| Formula | Symmetry | Method | Elastic constant (C33) [GPa] |
|---|---|---|---|
| Ag2Pt3Au | P4/mmm | ML-DFT (r2SCAN) | 217 |
| hexagonal Bi2 Ru1 Sn6 | P6̄2m | ML-r2SCAN+rVV10 | 80 |
| rhombohedral Fe2 Nd5 W6 | R3̄m | ML-DFT (r2SCAN) | 168 |
| Zr2SnP | R3m | ML-r2SCAN+rVV10 | 175 |
| Ti4WSe10 | Imm2 | ML-r2SCAN+rVV10 | 49 |
| monoclinic Au2 Hf1 S3 | P2₁/m | ML-r2SCAN+rVV10 | 90 |
| monoclinic Ge9 In2 Ni4 Tm6 | C2/m | ML-DFT (r2SCAN) | 185 |
| tetragonal C1 Co2 Ge2 Zr2 | I4/mmm | ML-DFT (r2SCAN) | 322 |